Estimated by a model fitted to DFT

At the estimated HSE06 level, Al on Hf's site next to As on O's site in polar orthorhombic HfO2 (remark: shallow levels aren't counted) shows a thermodynamic +6/+4 level above the valence band of 1.07 eV.
At the ML-predicted HSE06 level, the nearest-neighbour pair of C at a site normally held by N and a single Na atom replacing Al in w-AlN (remark: shallow levels aren't counted) shows a transition level above valence band (-1/-2) of 2.19 eV.